Values estimated by a neural network for materials that may not exist:

[ML-DFT (r2SCAN)] Ba6Sr4Cu5H20Cl5 (Ama2): density = 4.24 g/cm³
[ML-r2SCAN+U] CaFe2F6 (C2/m): density = 3.56 g/cm³